BaCaGa4Te2Pd12 (Immm), Ca/Ga site exchange, charge: 0 / ML-r²SCAN / energy to exchange two nearby atoms: 1.52 eV